# Properties predicted by machine learning for materials that may not exist

erbium oxyselenide (Er2O2Se) [P-3m1]; ML-DFT (r2SCAN); lattice vibrational free energy at 298 K: 7 meV atom⁻¹
Cu2GeK2SSe3 [Imma]; ML-DFT (r2SCAN); lattice vibrational free energy at 298 K: -43 meV atom⁻¹
AsCaF7 [Imma]; ML-DFT (r2SCAN); lattice vibrational free energy at 298 K: 24 meV atom⁻¹
O8Si3SrZn [P-1]; ML-DFT (r2SCAN); lattice vibrational free energy at 298 K: 64 meV atom⁻¹
CaCoO8S2 [Cm]; ML-r²SCAN+U; lattice vibrational free energy at 298 K: 64 meV atom⁻¹
CuO8P3 [R3m]; ML-r²SCAN+U; lattice vibrational free energy at 298 K: 71 meV atom⁻¹
Zn2Mn2Nb2O9 [P-3c1]; ML-r²SCAN+U; lattice vibrational free energy at 298 K: 31 meV atom⁻¹
Y2GeO5 [C2/c]; ML-DFT (r2SCAN); lattice vibrational free energy at 298 K: 39 meV atom⁻¹